Formula	Symmetry	Case	Theory	Result
Cu4CrTiO6	Cm	-	ML-r²SCAN+U	ΔE to next VB (same spin) 0.020 eV
rubidium monouranate	Pbam	-	ML-HSE06	estimated E$_{g}$^dir 3.89 eV
Ca$_{3}$MgZn$_{3}$ intermetallic	C2/m	-	ML-r2SCAN	average sound velocity 2.34 km s⁻¹
MgGa$_{2}$Al$_{9}$ intermetallic	P4/mmm	-	ML-r2SCAN	ħω_p (max) 9.87 eV
ZnO	P63mc	interstitial Cu	ML-r²SCAN, against HSE06's band edges	ionization energy of the deepest defect level, measured from the nearer band edge 0.54 eV
Hg$_{3}$S$_{5}$ (mercury sulfide)	P2$_{1}$/c	-	ML-r²SCAN+rVV10	average volume per atom 24.1 A^3/atom
LaCrO3	Pnma	-	ML-r²SCAN+U shifted to the HSE06 gap	RI at 589 nm 2.20
Hf$_{3}$Ga$_{3}$GeSbRh	P$\bar{3}$	-	ML-r2SCAN	E$_{coh}$ per atom 4.95 eV atom⁻¹